At the ML-r2SCAN+rVV10 with HSE06 band edges level, a H_i center in Hg2MgS3 (Imm2, no. 44) (remark: further charges may be stable) shows a transition level ε(+/0) measured from the VBM of 1.53 eV.
At the ML-r2SCAN+U and HSE06 level, Li3CsSi4O10 (C2/m, no. 12) shows a static dielectric constant ε_0 of 5.98.
According to ML-r²SCAN, La5InTe4 (I4/m) has a resistivity ρ at 300 K of 35.4 μΩ·cm.
According to ML-r²SCAN, the (113) surface of Rh2RuSc3 (P4/mmm, no. 123) has a workfunction of 3.61 eV.
According to an ML model of the study of adsorption in HSE06+D4 (starting from r2SCAN's structures), the (12-1) surface of Pt18Mo4Cr9V2 (Pm, no. 6) has a HSE06-D4 E_ad of S of -2.66 eV.
According to ML-r2SCAN+rVV10, melt-quenched amorphous As-Se-In (39 at.% Se and 12 at.% In, balance As) (remark: a learned potential made the glass) has a Young modulus of 24.0 GPa.
According to ML-r²SCAN, Ti6CuSe2 (P-62m) has a bulk modulus B of 139 GPa.
At the ML-r²SCAN level, RbCePu2S4 (P2/m) shows a Drude plasma frequency of 0.80 eV.
According to ML-HSE06 + SOC, the Ge0.46875Si0.53125–Si0.84375Ge0.0625Sn0.09375 heterointerface, pseudomorphic on Ge(001) (remark: this method failed a lab check) has an electron barrier from the first layer into the second layer of -0.14 eV.
According to ML-r²SCAN, a dilute Ag solute in In (I4/mmm) has an enthalpy of solution from the pure element of 0.30 eV.
According to an ML model of a dielectric-dependent hybrid + SOC, the β-Al0.5In0.25Ga1.25O3–β-In0.5Al1.5O3 heterointerface, pseudomorphic on β-Al0.25Ga1.75O3(−201) (remark: this method failed a lab check) has a hole barrier from the first layer into the second layer of 0.20 eV.
At the ML-r2SCAN+rVV10 level, a Sb (0001) coating on Sr-ended SrHfO3 (010) (orthorhombic perovskite type) (remark: this method failed a lab check) shows a W_sep of 0.36 J/m².
According to ML-r2SCAN+rVV10, Ba4P2Te (P-4) has a bulk modulus B of 34.0 GPa.
At the ML-r2SCAN+rVV10 with HSE06 band edges level, 1L-PtTe2/Pd (110) (remark: this method failed a lab check) shows an electron injection barrier of 1.04 eV.
According to ML-r²SCAN, Lu2Ni2O7 (Fd-3m) has a predicted E_gap of 0.84 eV.
At the ML-HSE level, Cu3Sn2FrP2 (R-3m, no. 166) shows a predicted E_gap of 0.00 eV.
At the ML-r²SCAN level, the (010) surface of Pt6IrRh2 (P-1, no. 2) shows a workfunction of 5.40 eV.
According to ML-HSE, Sr2Zr3VF20 (P1) has a predicted E_gap of 3.78 eV.
According to ML-r²SCAN, lanthanum in cobalt at 700 K has a free energy of solute segregation to grain boundaries of -1.97 eV.
According to ML-r2SCAN+D4, CaCo4P2 (P42/mnm) has a bulk modulus B of 154 GPa.
According to ML-r²SCAN, Na6LiAgF10 (P21/c) has a predicted E_gap of 1.27 eV.
According to ML-r2SCAN+rVV10 with HSE06 band edges, a Zr_i center in ZrSbBrN2 (Pnma, no. 62) (under the most favorable growth conditions for the defect) (remark: further charges may be stable) has a formation energy ΔE_f with the Fermi level at the center of the bandgap of 4.04 eV.
At the ML-r2SCAN+rVV10 level, the (001) surface of Ba2Na3MgNi6B6 (P1) shows a surface energy per unit area of 0.41 J/m².
According to ML-r²SCAN, Rh12Tb2As7 (P-3, no. 147) has a bulk modulus B of 189 GPa.
According to ML-r²SCAN, Co4SrTe12 (Im-3, no. 204) has a modulus of rigidity of 36.1 GPa.
According to ML-r2SCAN with HSE06 band edges, a S_In center in silver indium disulfide (R3m, no. 160) (remark: further charges may be stable) has a transition level ε(+/0) measured from the VBM of 0.55 eV.
At the ML-r²SCAN level, Cr2SrF8 (C2/m, no. 12) (remark: without LO-TO splitting) shows a top zone-centre optical mode of 633 cm⁻¹.
At the ML-r²SCAN level, a neutral v_Se center in HfHg3Se2F6 (P-3m1, no. 164) (Se-rich growth conditions) shows a ΔE_f of 2.70 eV.
At the ML-r2SCAN+rVV10 level, melt-quenched amorphous zirconium lutetium oxide (Zr0.9Lu0.1O1.95) (remark: a learned potential made the glass) shows a gravimetric density of 5.89 g cm⁻³.
According to ML-GGA-PBEsol, the (110) surface of AuPdLa4 (P4/mcc, no. 124) has a surface energy per unit area of 0.93 J/m².
According to an ML model of the study of a defect (r2SCAN+rVV10, against HSE06's band edges), interstitial Ni in Ag2HgSiTeSe3 (Cm) (remark: further charges may be stable) has a defect formation energy E_f (E_F at midgap, most favorable chemical potentials) of 1.34 eV.
At the ML-r²SCAN level, OsAcRa2O6 (Fm-3m, no. 225) (remark: without LO-TO splitting) shows a top zone-centre optical mode of 763 cm⁻¹.